Estimated by a model fitted to DFT

At the surrogate r2SCAN+rVV10 level, P-3m1 Ag2BaS2(10-11) on Pnnm FeAs2(101) shows a work of separation of 0.78 J/m².
At the surrogate r2SCAN+rVV10 level, Im-3m Na(110) on P-62m TaN(10-11) shows a work of separation of 1.25 J/m².
At the surrogate r2SCAN+rVV10 level, CuMnAs (001) grown on TmIn3 (100) shows a work of separation of 2.54 J/m².
At the surrogate r2SCAN+rVV10 level, I4/mmm VNi3(112) on Fm-3m BaF2(111) (remark: this method failed a lab check: work of separation) shows a work of separation of 0.8 J/m².
At the surrogate r2SCAN+rVV10 level, Im-3m Li(110) on P6222 NbGe2(10-11) shows a work of separation of 2.03 J/m².
At the surrogate r2SCAN+rVV10 level, scandium monosilicide (111) grown on Pt3Te4 (0001) shows a work of separation of 1 J/m².
At the surrogate r2SCAN+rVV10 level, cubic germanium telluride (100) grown on zinc tin arsenide (100) shows a work of separation of 0.83 J/m².
At the surrogate r2SCAN+rVV10 level, Hf3Ge2 (100) grown on Y4C5 (110) shows a work of separation of 3.29 J/m².
At the surrogate r2SCAN+rVV10 level, AuZn (111) grown on Nb2B3 (111) shows a work of separation of 2.6 J/m².
At the surrogate r2SCAN+rVV10 level, scandium trialuminide (110) grown on cubic germanium telluride (100) (remark: this method failed a lab check: work of separation) shows a work of separation of 1.58 J/m².
According to surrogate r2SCAN+rVV10, the magnesium (0001)–B-terminated rhenium diboride-type rhenium diboride (0001) interface (remark: this method has passed no lab check, and failed one on pairs that react) has a work of separation of 1.97 J/m².
At the surrogate r2SCAN+rVV10 level, aluminum (111) grown on palladium diarsenide (100) shows a work of separation of 1.63 J/m².